Surrogate-model predictions

## Ce(111) on a Sr-terminated SrZrO3(010) (orthorhombic perovskite structure) substrate
ML-r2SCAN+rVV10 results
remark: this method failed a lab check: a work of adhesion's change between two substrates
work of separation: 1.34 J/m²

## VTc(100) grown on Cu(110)
ML-r2SCAN+rVV10 results
work of separation: 3.88 J/m²

## P63/mmc MnAs(10-10) on Fm-3m Th(111)
ML-r2SCAN+rVV10 results
work of separation: 2.53 J/m²

## GaSb(100) grown on MgTiO3(0001)
ML-r2SCAN+rVV10 results
work of separation: 0.74 J/m²

## Au(001) on an YF3(001) (β-YF3 structure) substrate
ML-r2SCAN+rVV10 results
remark: this method failed a lab check: a work of adhesion's change between two substrates
work of separation: 0.56 J/m²

## I4/mcm Ir3Si(001) on P63/mmc Pt2Si3(10-10)
ML-r2SCAN+rVV10 results
work of separation: 4.07 J/m²

## Ti3InN(111) grown on Ta3AlC2(0001)
ML-r2SCAN+rVV10 results
work of separation: 4.93 J/m²

## Pm-3m ScRh3(110) on P4/mbm Nb3Si2(110)
ML-r2SCAN+rVV10 results
work of separation: 5.64 J/m²

## NaErS2(10-14) grown on KCl(100)
ML-r2SCAN+rVV10 results
work of separation: 0.34 J/m²

## TiRe(100) grown on Pm(0001)
ML-r2SCAN+rVV10 results
work of separation: 3.69 J/m²

## Pm-3m MgAu(100) on P63mc AlN(11-20)
ML-r2SCAN+rVV10 results
remark: this method failed a lab check: work of separation
work of separation: 1.71 J/m²

## Pm-3m LaSn3(110) on I-42d CuGaTe2(110)
ML-r2SCAN+rVV10 results
remark: this method failed a lab check: work of separation
work of separation: 0.89 J/m²

## Fm-3m Ir(100) on Pmmn TaNi3(100)
ML-r2SCAN+rVV10 results
work of separation: 5.67 J/m²

## Pnma TiSi(110) on F-43m BN(110)
ML-r2SCAN+rVV10 results
remark: this method failed a lab check: work of separation
work of separation: 1.69 J/m²

## Ccce AuSn4(010) on Fm-3m HfN(100)
ML-r2SCAN+rVV10 results
work of separation: 1.63 J/m²

## P63/mmc Zr3Al3C5(0001) on Pnma HfSi(001)
ML-r2SCAN+rVV10 results
work of separation: 2.29 J/m²